Estimated by a model fitted to DFT

## 4H-SiC, substitutional Sb on the C site and As at a site normally held by Si on neighbouring sites
ML-HSE06 results
binding energy (positive if they attract) (Fermi level at the conduction band's bottom): 0.23 eV

## wurtzite GaN, substitutional Hf on the Ga site and a single Sc atom replacing Ga on neighbouring sites
ML-HSE06 results
energy released by the reaction Hf_Ga(+1) + Sc_Ga(0) → Hf_Ga–Sc_Ga(+1): 0.1 eV